Estimates for ideal, clean interfaces

[surrogate r2SCAN+rVV10] hexagonal AlB2 (0001) on an orthorhombic CoB (001) substrate: work of separation = 4.5 J/m²
[surrogate r2SCAN+rVV10] Pm-3n Nb3Au(110) on I-43d Sc4C3(110) (remark: this method failed a lab check: work of separation): work of separation = 3.16 J/m²
[surrogate r2SCAN+rVV10] cubic NaCl (100) on a trigonal CaZn2P2 (10-11) substrate: work of separation = 0.48 J/m²
[surrogate r2SCAN+rVV10] Al(111) on K-ended KMgF3(001) (cubic perovskite structure) (remark: this method failed a lab check: a work of adhesion's change between two substrates): work of separation = 0.31 J/m²
[surrogate r2SCAN+rVV10] tetragonal Ta4N5 (100) on a tetragonal In (110) substrate: work of separation = 1.53 J/m²
[surrogate r2SCAN+rVV10] cubic Pd3Sn (111) on a hexagonal Zn (0001) substrate: work of separation = 2.03 J/m²
[surrogate r2SCAN+rVV10] Fm-3m Mg2Sn(111) on R-3m RbLuSe2(0001): work of separation = 0.22 J/m²
[surrogate r2SCAN+rVV10] tetragonal FePd (101) on a hexagonal Ho (10-11) substrate: work of separation = 3.34 J/m²
[surrogate r2SCAN+rVV10] hexagonal ThIr5 (0001) on a rhombohedral Ti8C5 (0001) substrate: work of separation = 6.34 J/m²
[surrogate r2SCAN+rVV10] Nb (110) on rhenium trioxide-type ReO3 (110) (remark: this method has passed no lab check, and failed one on pairs that react): work of separation = 3.38 J/m²
[surrogate r2SCAN+rVV10] tetragonal CuInSe2 (110) on a tetragonal ZnSnAs2 (110) substrate: work of separation = 1.28 J/m²
[surrogate r2SCAN+rVV10] tetragonal GeO2 (100) on an orthorhombic PbCl2 (100) substrate: work of separation = 0.51 J/m²